Learned estimates of DFT results for possibly hypothetical materials

formula	symmetry	case	theory	remark	result
SrMg2As2(10-11) [P-3m1] covered by NbGe2(0001) [P6222]	-	-	ML-r2SCAN+rVV10 with HSE06 band edges	this method failed a lab check	electron barrier height 0.8 eV
amorphous 42GeO2-38TiO2-20SiO2 (mol%)	-	-	ML-r2SCAN with HSE06's shift	a learned potential made the glass; this method failed a lab check	predicted Tauc bandgap E_g 4.7 eV
CdInPS	R3m	P on S's site, in the growth that favours it most	ML-r2SCAN+rVV10 with HSE06 band edges	further charges may be stable	energy of defect formation with the Fermi level at the gap centre 0.6 eV
Mo5Cu4In4	I4/m, No. 87	-	ML-r2SCAN	-	G-modulus 56 GPa
Ba3TiSn2O9	C2, No. 5	-	ML-r2SCAN+U and PBEsol+U	-	low-frequency dielectric constant 30
Al8SiGe3Te4	I-42d, No. 122	-	ML-r2SCAN+rVV10	-	effective mass of holes 0.5 m₀
ZrO2(001) [P42/nmc]/TiN(100) [Fm-3m] stack	-	-	ML-r2SCAN+rVV10	this method failed a lab check	work of separation (WoS) 1.5 J/m²
RbIn2O3F	C2/m, No. 12	-	ML-r2SCAN	-	effective mass of holes 4 m₀
Ca5Pd4Se	Immm, No. 71	-	ML-r2SCAN	-	ΔE_f -0.9 eV/atom
BaBiO2Cl	Cmcm, No. 63	Pm dopant on a Bi site (Pm_Bi), growth conditions giving the lowest defect formation energy	ML-r2SCAN with HSE06 band edges	further charges may be stable	energy of defect formation with the Fermi level at the gap centre 0.5 eV
CePt8(118) surface	I4/mmm, No. 139	-	ML-RPBE	-	ΔE_S (RPBE) -1.6 eV
Ni2Ga3 on 4H-SiC(000-1)	-	-	ML-r2SCAN with HSE06 band edges	this method failed a lab check	electron barrier height 1.5 eV
Sr8Ca5AgGe2P11	Aea2, No. 41	temperature: 300	ML-r2SCAN+rVV10	-	Tr(κ_L)/3 of the isotopically pure material at room temperature (BTE, r2SCAN functional) 1.7 W m-1 K-1
HfTa in contact with a-Al2O3, interfacial oxygen 7 nm⁻²	-	-	ML-r2SCAN	a learned potential made the glass; this method failed a lab check	effective work function 3.6 eV
ZrSiTe contact to ZrS2 monolayer	-	-	ML-r2SCAN+rVV10	-	rigid work of separation 0.3 J/m²
SrGeP2	C2/c	-	ML-r2SCAN	-	electron band mass 0.5 m₀